Surrogate-model predictions

{"compound": "α-aluminum oxide", "space_group": "R-3c", "system": "(C_{i}–H_{i}) defect complex", "method": "ML-estimated HSE", "pairing energy for (C_{i}–H_{i})^{•••} formed from C_{i}^{••} + H_{i}^{•} (energy cost of separating the pair) [eV]": -0.18}
{"compound": "germanium (Ge)", "system": "V_{Ge}-mediated Li_{Ge} diffusion, q=+1", "method": "ML-r²SCAN", "migration barrier [eV]": 1.1}
{"compound": "o-hafnia", "space_group": "Pca2_1", "system": "(P_{O}–Ni_{i}) defect complex", "method": "ML-predicted HSE", "remark": "shallow levels aren't counted", "E(3+/2+) - E_VBM [eV]": 2.31}
{"compound": "α-quartz germania", "space_group": "P3_121", "system": "(S_{O}–N_{i}) defect complex", "method": "surrogate HSE", "remark": "shallow levels aren't counted", "E(0/1-) - E_VBM [eV]": 3.59}
{"compound": "bixbyite indium(III) oxide", "space_group": "Ia-3", "system": "(S_{O}–Si_{In}) defect complex", "method": "ML-estimated HSE", "pairing energy for neutral defects (energy cost of separating the pair) [eV]": 0.58}
{"compound": "aluminum nitride (AlN)", "system": "(H_{i}–N_{i}) defect complex", "method": "ML-estimated HSE", "remark": "shallow levels aren't counted", "E(1+/0) - E_VBM [eV]": 1.4}
{"compound": "YOF", "space_group": "R-3m", "system": "Zr migration by the vacancy mechanism, rhombohedral, on Y's site, paired with a vacancy of Y, charge -2", "method": "ML-predicted r²SCAN", "migration barrier [eV]": 3.14}
{"compound": "InGaZnO4", "space_group": "P2/m", "system": "As on Ga's site next to interstitial N, an ordered alloy", "method": "ML-predicted HSE", "pairing energy for (As_{Ga}–N_{i})^{•••} formed from As_{Ga}^{••} + N_{i}^{•} (energy cost of separating the pair) [eV]": -0.66}
{"compound": "A-lanthana", "system": "(C_{La}–Cr_{i}) defect complex", "method": "ML-predicted HSE", "remark": "shallow levels aren't counted", "E_CBM - E(4-/5-) [eV]": 0.64}
{"compound": "zinc blende SiGe", "system": "(C_{Si}–S_{Ge}) defect complex, ordered alloy", "method": "ML-estimated HSE", "pairing energy for (C_{Si}–S_{Ge})^{•} formed from C_{Si}^{×} + S_{Ge}^{•} (energy cost of separating the pair) [eV]": 0.56}
{"compound": "bixbyite yttria", "system": "(Mg_{Y}–Zn_{Y}) defect complex", "method": "ML-HSE", "pairing energy for (Mg_{Y}–Zn_{Y})^{×} formed from Mg_{Y}^{×} + Zn_{Y}^{×} (energy cost of separating the pair) [eV]": 0.95}
{"compound": "HZO (HfZrO4)", "space_group": "Pc", "system": "(Mg_{Hf}–Fe_{i}) defect complex, ordered alloy", "method": "surrogate HSE", "pairing energy for (Mg_{Hf}–Fe_{i})′′′′ formed from Mg_{Hf}′′ + Fe_{i}′′ (energy cost of separating the pair) [eV]": -0.13}
{"compound": "m-zirconium dioxide", "system": "(Sc_{Zr}–Cu_{i}) defect complex", "method": "ML-predicted HSE", "remark": "shallow levels aren't counted", "E(0/2-) - E_VBM [eV]": 4.81}
{"compound": "zinc(II) oxide (ZnO)", "system": "(C_{O}–V_{Zn}) defect complex", "method": "estimated HSE", "pairing energy for neutral defects (energy cost of separating the pair) [eV]": 3.59}
{"compound": "zinc-blende GaAs", "space_group": "F-43m", "system": "I on As's site next to Te on As's site", "method": "surrogate HSE", "pairing energy for Fermi level at the conduction band minimum (energy cost of separating the pair) [eV]": -0.01}
{"compound": "silicon (Si)", "system": "(Be_{i}–Co_{i}) defect complex", "method": "estimated HSE", "remark": "shallow levels aren't counted", "E_CBM - E(1+/0) [eV]": 0.04}
{"compound": "yttrium trifluoride (YF3)", "space_group": "Pnma", "system": "diffusion of interstitial Ge, orthorhombic, q=+4", "method": "estimated r²SCAN", "migration barrier [eV]": 2.02}
{"compound": "monoclinic gallium(III) oxide", "system": "(Ag_{Ga}–Cl_{O}) defect complex", "method": "surrogate HSE", "remark": "shallow levels aren't counted", "E(1+/0) - E_VBM [eV]": 1.11}
{"compound": "gallium antimonide (GaSb)", "system": "(Fe_{i}–H_{i}) defect complex", "method": "ML-HSE", "remark": "shallow levels aren't counted", "E(1+/0) - E_VBM [eV]": 0.29}
{"compound": "indium(III) phosphide (InP)", "system": "(F_{P}–Li_{i}) defect complex", "method": "ML-predicted HSE", "remark": "shallow levels aren't counted", "E(1+/0) - E_VBM [eV]": 1.33}
{"compound": "gallium(III) phosphide (GaP)", "system": "V_{P}-mediated As_{P} diffusion, q=+1", "method": "ML-r²SCAN", "migration barrier [eV]": 2.83}
{"compound": "quartz (silicon dioxide)", "space_group": "P3_221", "system": "(Y_{Si}–Cu_{i}) defect complex", "method": "estimated HSE", "pairing energy for (Y_{Si}–Cu_{i})^{×} formed from Y_{Si}′ + Cu_{i}^{•} (energy cost of separating the pair) [eV]": 1.65}
{"compound": "silicon carbide (SiC)", "space_group": "F-43m", "system": "diffusion of interstitial N, 3C, q=-1", "method": "ML-predicted r²SCAN", "migration barrier [eV]": 2.29}
{"compound": "tetragonal STO", "system": "(Mo_{Sr}–F_{i}) defect complex", "method": "ML-estimated HSE", "remark": "shallow levels aren't counted", "E_CBM - E(0/1-) [eV]": 0.21}